Machine-learning estimates, not calculations

Q: What does surrogate HSE06 give for the tin-oxygen pair (Sn_Zn–O_i) in InGaZnO4 (IGZO) in P2/m, No. 10 (an ordered alloy)?
A: The pairing energy (energy released on pairing) for neutral defects is 2.38 eV.

Q: What does estimated HSE06 give for the hydrogen-lithium pair (H_i–Li_i) in diamond (carbon)?
A: The pairing energy (energy released on pairing) for H_i• + Li_i• → (H_i-Li_i)•• is -0.36 eV.

Q: What does surrogate HSE06 give for the magnesium-oxygen pair (Mg_Si–O_C) in β-silicon carbide?
A: The pairing energy (energy released on pairing) for Mg_Si′ + O_C•• → (Mg_Si-O_C)• is 2.73 eV.

Task: estimate the ML-predicted HSE06 result for the cadmium-hafnium pair (Cd_Mg–Hf_Mg) in B1 magnesium oxide.
Answer: pairing energy (energy released on pairing) for E_F = E_v + E_g/2 0.12 eV

Task: estimate the ML-predicted HSE06 result for Ta on Ga's site next to a vacancy of As in zinc-blende GaAs in F-43m.
Answer: pairing energy (energy released on pairing) for Ta_Ga• + V_As′ → (Ta_Ga-V_As)× 1.18 eV

Q: What does ML-predicted HSE06 give for the lithium-cobalt pair (Li_Ga–Co_i) in α-gallium nitride?
A: The pairing energy (energy released on pairing) for Li_Ga′′ + Co_i•• → (Li_Ga-Co_i)× is 3.13 eV.

Task: estimate the estimated HSE06 result for the vacancy-sodium pair (V_Ge–Na_i) in germanium-I.
Answer: pairing energy (energy released on pairing) for p-type limit, E_F = E_v 0.56 eV

Task: estimate the estimated HSE06 result for the indium-niobium pair (In_Ge–Nb_Ge) in zinc blende SiGe in F-43m, No. 216 (an ordered alloy).
Answer: pairing energy (energy released on pairing) for neutral defects 1.15 eV